Crystal & Method & Remark & Schottky barrier Φn [eV] \\
\hline
LaGa₂ on an InGaP₂(110) substrate & ML-r²SCAN with HSE06 band edges & this method failed a lab check & 0.74 \\
Mg₃La on a GaN(10-10) substrate & ML-r²SCAN with HSE06 band edges & this method failed a lab check & 0.85 \\